Properties predicted by machine learning for known or invented materials

Al₇Ca₆O₁₆F [I-42d], at 300 K
functional: ML-r2SCAN
lattice thermal conductivity without isotope scattering: 2.7 W/m·K

K₂Ni(CO₃)₂·4H₂O [P2₁/c], at 300 K
functional: ML-r2SCAN+U+rVV10
lattice thermal conductivity without isotope scattering: 1.2 W/m·K

Ba3LaScS6 [R-3c], at 300 K
functional: ML-r2SCAN+rVV10
lattice thermal conductivity without isotope scattering: 2.1 W/m·K

Ga₁₂Be₁₅Te₂₂Se₅ [R-3m], temperature: 300
functional: ML-r2SCAN+rVV10
κL (avg., isotopically pure, 300 K, r2SCAN-BTE): 12 W/m·K

Mg4ZnBi2Te3Se5 [P21]
functional: ML-r2SCAN+rVV10
κL (avg., isotopically pure, 300 K, r2SCAN-BTE): 2.1 W/m·K

MgScSiSnMo2O8 [P-1], at 300 K
functional: ML-r2SCAN
lattice thermal conductivity without isotope scattering: 4 W/m·K

ZrOTe [P2₁3], at 300 K
functional: ML-r2SCAN
lattice thermal conductivity without isotope scattering: 7 W/m·K

BaYAgSe₃ (barium yttrium silver selenide) [P2₁/c], at 300 K
functional: ML-r2SCAN
lattice thermal conductivity without isotope scattering: 1.2 W/m·K

NiCs₂AtO₆ [C2/m], at 300 K
functional: ML-r2SCAN+U
lattice thermal conductivity without isotope scattering: 2.3 W/m·K

Zn₂TiRaSi₃O₁₁ [C2], at 300 K
functional: ML-r2SCAN
lattice thermal conductivity without isotope scattering: 2.8 W/m·K

HfAlCr₃Se₈ (hafnium aluminum chromium selenide) [F-43m], at 300 K
functional: ML-r2SCAN
lattice thermal conductivity without isotope scattering: 6 W/m·K

europium thioaluminate [Fddd], temperature: 300
functional: ML-r2SCAN+rVV10
κL (avg., isotopically pure, 300 K, r2SCAN-BTE): 3.0 W/m·K

CsInSO₃BrF [P2₁/c]
functional: ML-r2SCAN
κL (avg., isotopically pure, 300 K, r2SCAN-BTE): 0.4 W/m·K

Sr₂HgF₆ (strontium mercury fluoride) [R3m]
functional: ML-r2SCAN
κL (avg., isotopically pure, 300 K, r2SCAN-BTE): 2.1 W/m·K

CrZnSiO₅ [P-1], at 300 K
functional: ML-r2SCAN+U
lattice thermal conductivity without isotope scattering: 5 W/m·K

iron dioxide [I4₁/a]
functional: ML-r2SCAN
κL (avg., isotopically pure, 300 K, r2SCAN-BTE): 10 W/m·K

LuPb₄Sb₃O₁₃ [R3m], at 300 K
functional: ML-r2SCAN
lattice thermal conductivity without isotope scattering: 1.1 W/m·K

H₃OCdI₂Cl [P-3m1], at 300 K
functional: ML-r2SCAN
lattice thermal conductivity without isotope scattering: 1.0 W/m·K

ordered MgSe₀.₇₅Te₀.₂₅ [R3m]
functional: ML-r2SCAN+rVV10
κL (avg., isotopically pure, 300 K, r2SCAN-BTE): 12 W/m·K

Cs₃NbF₇ (cesium niobium fluoride) [C2]
functional: ML-r2SCAN
κL (avg., isotopically pure, 300 K, r2SCAN-BTE): 0.6 W/m·K

Ru₂HfGe (ruthenium hafnium germanide) [R-3c], temperature: 300
functional: ML-r2SCAN
κL (avg., isotopically pure, 300 K, r2SCAN-BTE): 14 W/m·K

PbCoF₆ (lead cobalt fluoride) [R-3], at 300 K
functional: ML-r2SCAN+U
lattice thermal conductivity without isotope scattering: 4 W/m·K

tin(II) oxide [P-6m2], at 300 K
functional: ML-r2SCAN
lattice thermal conductivity without isotope scattering: 11 W/m·K

Sr₃Si₂As₄ [C2/c], temperature: 300
functional: ML-r2SCAN
κL (avg., isotopically pure, 300 K, r2SCAN-BTE): 3.2 W/m·K

Cd₂K₄GeH₆F₆ [Amm2]
functional: ML-r2SCAN
κL (avg., isotopically pure, 300 K, r2SCAN-BTE): 1.0 W/m·K

Ac21Y3In8O48 [Cmc21]
functional: ML-r2SCAN
κL (avg., isotopically pure, 300 K, r2SCAN-BTE): 2.9 W/m·K

LiCaSb (lithium calcium antimonide) [Pnma], at 300 K
functional: ML-r2SCAN
lattice thermal conductivity without isotope scattering: 4 W/m·K

cadmium metaarsenate [P6₃/mcm], at 300 K
functional: ML-r2SCAN
lattice thermal conductivity without isotope scattering: 14 W/m·K

Ge₂TiSe₄ [Fmm2], at 300 K
functional: ML-r2SCAN
lattice thermal conductivity without isotope scattering: 1.5 W/m·K

Cs₂AgTaS₄ (cesium silver tantalum sulfide) [Fddd], at 300 K
functional: ML-r2SCAN+rVV10
lattice thermal conductivity without isotope scattering: 0.5 W/m·K

Ca3ZnS4 [P-43m]
functional: ML-r2SCAN
κL (avg., isotopically pure, 300 K, r2SCAN-BTE): 6 W/m·K

Te₄SrO₉ [P2/c]
functional: ML-r2SCAN
κL (avg., isotopically pure, 300 K, r2SCAN-BTE): 1.2 W/m·K